# Learned estimates of DFT results

* platinum dibismuthide on an aluminum phosphide (001) substrate: ML-r²SCAN interface energy 0.91 J/m²